Learned estimates of DFT results for real and hypothetical materials (not first-principles results)

compound	symmetry	functional	ε$_{2}$^inter(3 eV)
As$_{5}$Au$_{3}$	I$\bar{4}$m2	ML-r2SCAN	14.1